Surrogate-model predictions

- hexagonal Mo2GaC(0001)/tetragonal Co2B(211) stack: ML-predicted r2SCAN+rVV10 work of separation 5.47 J/m²
- P6/mmm LaZn5(11-21) on R-3c Al2O3(01-12): ML-predicted r2SCAN+rVV10 (remark: this method failed a lab check: work of separation) work of separation 1.2 J/m²
- tetragonal PtS(001)/cubic SnTe(100) stack: ML-predicted r2SCAN+rVV10 work of separation 0.39 J/m²
- Fm-3m HoTe(100) on Fm-3m Cu(110): ML-predicted r2SCAN+rVV10 work of separation 1.78 J/m²
- oP10-CrB4(001)/cubic Fe4N(110) stack: ML-predicted r2SCAN+rVV10 work of separation 4.5 J/m²
- orthorhombic Pd2B(101)/orthorhombic CaZrO3(100) stack: ML-predicted r2SCAN+rVV10 (remark: this method failed a lab check: work of separation) work of separation 1.29 J/m²
- hexagonal PtSn(10-11)/full-Heusler Co2MnSn(100) stack: ML-predicted r2SCAN+rVV10 work of separation 3.68 J/m²
- I4/mmm Gd2BiO2(101) on Pm-3m LuMg(110): ML-predicted r2SCAN+rVV10 work of separation 1.88 J/m²
- cubic LaZn(110)/zircon-type HfSiO4(100) stack: ML-predicted r2SCAN+rVV10 (remark: this method failed a lab check: work of separation) work of separation 1.3 J/m²
- orthorhombic RuSb2(101)/trirutile-type MgTa2O6(100) stack: ML-predicted r2SCAN+rVV10 work of separation 0.6 J/m²
- P63/mmc PtSb(10-11) on P6/mmm HfB2(10-11): ML-predicted r2SCAN+rVV10 work of separation 2.91 J/m²
- cubic TiW(110) [bcc (110)]/cubic ZrOS(110) stack: ML-predicted r2SCAN+rVV10 (remark: this method failed a lab check: work of separation) work of separation 2.62 J/m²